# Machine-learning estimates for materials that may not exist (not calculations)

the Ba3SnO5 (111) surface (P4/ncc) was studied in ML-r2SCAN, where its specific surface energy equals 0.77 J/m^2. Within ML-r2SCAN, KMoN2 (C2/c) is found to have an enthalpy of formation of -0.49 eV/atom.